According to ML-r²SCAN, ThMg4Rh2 (space group P42/mnm) has an enthalpy of formation of -0.46 eV atom⁻¹. At the ML-r²SCAN level, Ni7Pt4Te (nickel platinum telluride) (space group P4/mmm) shows a bulk elastic modulus of 162 GPa. At the ML-HSE06 + spin-orbit coupling level, the cadmium selenide/Hg0.5625Mg0.4375Te heterojunction on CdTe(001) (remark: this method failed a lab check) shows a VBM of CdSe relative to Hg0.5625Mg0.4375Te of -0.43 eV. At the ML-r²SCAN level, MoGa2As4 (molybdenum gallium arsenide) (space group I-4) shows an ω_p of 1.73 eV. At the ML-r²SCAN level, the Pd-Cu-Ag compound Pd6CuAg (space group P4/mmm) shows a predicted band gap E_g of 0.00 eV. According to ML-r2SCAN+rVV10 with HSE06 band edges, cubic ceria(110) grown on monoclinic arsenic triselenide (010) has a VBM of CeO2 relative to As2Se3 of -1.16 eV. At the ML-r²SCAN level, the Nb3W/amorphous alumina interface, interfacial oxygen 4.5 nm⁻² (remark: a learned potential made the glass) shows a work of separation W_sep without relaxation of 2.49 J m⁻². According to ML-HSE06, TiPd4Zn2Ge (space group P4/mmm) has a predicted band gap E_g of 0.00 eV. According to ML-r²SCAN, MgTcN3 (magnesium technetium nitride) (space group Pmna) has an enthalpy of formation of -0.27 eV atom⁻¹. According to ML-r2SCAN with HSE06 band edges, the point defect H_{i} in Li3GaAl2O6 (lithium gallium aluminum oxide) (space group C2/m) (remark: further charges may be stable) has an acceptor level (0/-) above E_v of 5.17 eV. According to ML-r2SCAN+rVV10, TeHfOx glass (Te:Hf = 79:21) (remark: a learned potential made the glass) has a mass density ρ_m of 6.08 g/cm3. At the ML-r²SCAN level, AsPd4Bi (space group Cmmm) shows a G of 22.5 GPa. At the ML-r2SCAN+U level, NiHfSi2O7 (space group C2) shows a predicted band gap E_g of 4.34 eV. According to ML-r2SCAN with HSE06's shift, boron silicon aluminum oxynitride glass (B0.51Si0.27Al0.22O0.404N0.821) (remark: a learned potential made the glass; this method failed a lab check) has a predicted Tauc-plot optical bandgap of 4.60 eV. At the ML-r2SCAN with HSE06 band edges level, WIr3 deposited on Cd2SeTe(110) (remark: this method failed a lab check) shows an n-type Schottky barrier of -0.27 eV. According to ML-r²SCAN, crystalline SnC on amorphous HfSiO4 (remark: a learned potential made the glass; this method failed a lab check) has an effective work function (EWF) of 4.39 eV. According to ML-r²SCAN, rhodium in copper at 850 K has a Gibbs energy of GB segregation of -0.13 eV. At the ML-HSE06 + spin-orbit coupling level, the In0.125Al0.1875Ga0.6875P/gallium arsenide heterojunction on InP(110) (remark: this method failed a lab check) shows a VBM of In0.125Al0.1875Ga0.6875P relative to GaAs of -0.38 eV. At the ML model of a dielectric-dependent hybrid + spin-orbit coupling level, the β-Ga2O3/β-Al1.25Ga0.75O3 heterojunction on β-Al0.25Ga1.75O3(010) (remark: this method failed a lab check) shows a VBM of β-Ga2O3 relative to β-Al1.25Ga0.75O3 of 0.06 eV. At the ML-HSE06 level, the point defect I_{Te} in C18H32CdN6Te8 (space group C2) (remark: further charges may be stable) shows a donor level (+/0) above E_v of 1.15 eV. According to ML-r²SCAN, Cr2Co9Ni (space group P4/mmm) has a bulk elastic modulus of 176 GPa. At the ML-HSE06 + spin-orbit coupling level, the Al0.125Ga0.875As/ZnS0.4375Te0.5625 heterojunction on GaAs(001) (remark: this method failed a lab check) shows a VBM of Al0.125Ga0.875As relative to ZnS0.4375Te0.5625 of 0.19 eV. According to ML-r²SCAN, Mg2Al5In3Ag6O17 (space group P-421m) (remark: without LO-TO splitting) has a highest-frequency Γ mode without LO–TO splitting of 798 cm⁻¹. According to ML-r²SCAN, the Ba-Ag-Ga compound BaAgGa2 (space group Cmcm) has an ω_p of 3.96 eV.